Learned estimates of DFT results for real and hypothetical materials (not simulated directly)

With ML-r2SCAN+rVV10, we obtain for P4/mmm Ba2Nb5O9(001) on Pm-3m NbIr3(111) (remark: this method failed a lab check) a W_sep of 2.23 J/m2.

With ML-r2SCAN+rVV10 with HSE06 band edges, we obtain for a N dopant on a S site (N_S) in rhombohedral HfS2 (R-3m, No. 166) (at the allowed chemical potentials that minimize its formation energy) (remark: further charges may be stable) a formation energy with the Fermi level at midgap of 1.12 eV.